Machine-learning estimates, not calculations

Pb (111)/Mo-terminated Mo3Si (001) stack; estimated r2SCAN+rVV10 (remark: this method has passed no lab check, and failed one on pairs that react); work of separation: 2.1 J/m²
Nb (110)/La-terminated La2SiO5 (010) stack; estimated r2SCAN+rVV10 (remark: this method failed a lab check: a work of adhesion's change between two substrates); work of separation: 1.5 J/m²
tetragonal WSi2 (110) on a monoclinic Y2S3 (10-1) substrate; estimated r2SCAN+rVV10 (remark: this method failed a lab check: work of separation); work of separation: 1.1 J/m²
cubic TiW (110) [bcc (110)] on a tetragonal Cu2S (100) substrate; estimated r2SCAN+rVV10 (remark: this method failed a lab check: work of separation); work of separation: 2.6 J/m²
cubic CaF2 (110) on an orthorhombic HfGeTe4 (010) substrate; estimated r2SCAN+rVV10; work of separation: 0.2 J/m²
hexagonal Sc5Ge3 (10-10) on a tetragonal MnGa (001) substrate; estimated r2SCAN+rVV10; work of separation: 3.1 J/m²
hexagonal Nb3S4 (10-10) on a cubic ScAl3 (110) substrate; estimated r2SCAN+rVV10; work of separation: 1.6 J/m²
orthorhombic Te2SO7 (010) on a tetragonal LaOBr (001) substrate; estimated r2SCAN+rVV10; work of separation: 0.2 J/m²
tetragonal Co2B (101) on a cubic TaC (100) substrate; estimated r2SCAN+rVV10; work of separation: 3.5 J/m²
cubic SrHg (111) on a hexagonal Pd2Ge (11-21) substrate; estimated r2SCAN+rVV10; work of separation: 1.9 J/m²
orthorhombic Pd7Se4 (010) on a monoclinic Ta2Te3 (20-1) substrate; estimated r2SCAN+rVV10; work of separation: 0.9 J/m²
Pm-3m NbRh3(111) on Pmc21 AlInN2(010) [wurtzite (10-10)]; estimated r2SCAN+rVV10 (remark: this method failed a lab check: work of separation); work of separation: 2.9 J/m²
cubic LaCd (111) on a cubic PrHg (110) substrate; estimated r2SCAN+rVV10; work of separation: 1.7 J/m²
tetragonal MnF2 (100) on a cubic CaS (100) substrate; estimated r2SCAN+rVV10; work of separation: 0.6 J/m²
trigonal Te (10-10) on a cubic LiI (100) substrate; estimated r2SCAN+rVV10; work of separation: 0.2 J/m²
monoclinic Ta6S (100) on a monoclinic InTaO4 (110) substrate; estimated r2SCAN+rVV10 (remark: this method failed a lab check: work of separation); work of separation: 2.3 J/m²